Estimated by a model fitted to DFT

compound; symmetry; system; method; result
beta-Ga2O3; C2/m; interstitial Be next to interstitial Ga; surrogate HSE06; binding energy (positive if they attract) (Be_i(+2) + Ga_i(+1) → Be_i–Ga_i(+3)) -0.08 eV
tetragonal O3SrTi; -; Fe–Ga defect pair (FeTi–GaSr); ML-predicted HSE06; binding energy (positive if they attract) (Fe_Ti(+1) + Ga_Sr(+1) → Fe_Ti–Ga_Sr(+2)) 0.05 eV
wurtzite GaN; P63mc, hexagonal; Al–Cr defect pair (Al(Ga)–Cr(i)); estimated HSE06; binding energy (positive if they attract) (Al_Ga(0) + Cr_i(0) → Al_Ga–Cr_i(0)) 0.07 eV
α-Al2O3; -; F–Sn defect pair (FO–SnAl); ML-HSE06; binding energy (positive if they attract) (Fermi level at mid-gap) -0.59 eV
sphalerite TeZn; -; Nb–vacancy defect pair (NbZn–VTe); ML-estimated HSE06; binding energy (positive if they attract) (Nb_Zn(0) + v_Te(+2) → Nb_Zn–v_Te(+2)) 0.36 eV
4H-CSi; P63mc, hexagonal; Cl–Mn defect pair (Cl(C)–Mn(i)); ML-HSE06; binding energy (positive if they attract) (Cl_C(+3) + Mn_i(+1) → Cl_C–Mn_i(+4)) -1.35 eV
B1 MgO; -; N–S defect pair (NO–SO); ML-predicted HSE06; binding energy (positive if they attract) (N_O(+1) + S_O(0) → N_O–S_O(+1)) 0.98 eV
monoclinic ordered Hf0.5Zr0.5O2; Pc, monoclinic; Si–Na defect pair (Si(Zr)–Na(i)), ordered alloy; ML-estimated HSE06; binding energy (positive if they attract) (Fermi level at the host's own trapped hole's level) 0.11 eV
monoclinic HfO2; P21/c; Ag on Hf's site next to Ca on Hf's site; estimated HSE06; binding energy (positive if they attract) (Ag_Hf(-1) + Ca_Hf(-2) → Ag_Hf–Ca_Hf(-3)) 0.29 eV
tetragonal HfO4Si; I41/amd, tetragonal; C–Lu defect pair (CHf–LuSi); ML-HSE06; binding energy (positive if they attract) (C_Hf(+2) + Lu_Si(+1) → C_Hf–Lu_Si(+3)) 1.63 eV
rhombohedral AlLaO3; R-3c, rhombohedral; Ga–Li defect pair (GaLa–LiAl); ML-estimated HSE06; binding energy (positive if they attract) (Ga_La(-2) + Li_Al(-2) → Ga_La–Li_Al(-4)) -0.39 eV
diamond cubic Si; Fd-3m; interstitial Ni next to interstitial Si; ML-estimated HSE06; binding energy (positive if they attract) (Ni_i(0) + Si_i(+2) → Ni_i–Si_i(+2)) 0.45 eV
cubic O3Sc2; Ia-3, cubic; Ba–vacancy defect pair (BaSc–VO); estimated HSE06; binding energy (positive if they attract) (between neutral defects) 4.21 eV